ML-r²SCAN+U predicts that GdSc2O5 [Pbam, no. 55] has a shear modulus G of 74 GPa.